ML-r2SCAN+rVV10 gives AlBaSbTe4 [P-1] a conduction-band effective mass of 0.53 m_0.

ML-r2SCAN+rVV10 predicts that C34H20F4O2 [P-1] has a conduction-band effective mass of 6.1 m_0.

ML-r2SCAN+rVV10 predicts that Cl6Ga2MgSr [R-3] has a conduction-band effective mass of 0.86 m_0.

ML-r2SCAN meta-GGA gives Ac2Si2O7 [P4bm] a conduction-band effective mass of 0.47 m_0.

ML-r2SCAN meta-GGA predicts that C2InO6Rb [R-3] has a conduction-band effective mass of 0.88 m_0.

ML-r2SCAN meta-GGA predicts that Ba6Ce3Li6S10Se5 [C2] has a conduction-band effective mass of 47 m_0.

ML-r2SCAN+rVV10 gives I3PZn3 [Pm] a conduction-band effective mass of 0.230 m_0.

ML-r2SCAN+rVV10 gives AlCl6KRb2 [Fm-3m] a conduction-band effective mass of 0.44 m_0.